Estimates, from a fitted model

# ML-estimated Debye temperature θ_D [kelvins]; ML-estimated heat of formation [eV/atom]; ML-estimated isotropic shear modulus [GPa]; ML-estimated point of fusion [K]
Tl$_2$Co$_3$: 210 0.22 32 1055
YbZn$_3$Co$_6$P$_7$: 420 -0.66 78 1504
K$_3$V$_2$ (space group C2/c, #15): 140 0.22 3.9 669
SrRhGe$_4$Al$_2$: 320 -0.50 45 1268
MnGe$_4$Tb: 330 -0.41 59 1200
GdMg$_2$Mn$_2$ (space group I4/mmm, #139): 270 -0.07 31 1127
LaRh$_{2.88}$Pd$_{0.12}$Si$_2$: 420 -1.0 90 2004
Ca2Tl11Na7O22: 280 -1.3 38 1257